# A fitted model's guesses for materials that may not exist

## gallium aluminum nitride (GaAl₄N₅) (space group P3m1, #156)
ML-r2SCAN results
hole mass (along c): 7.0 m_e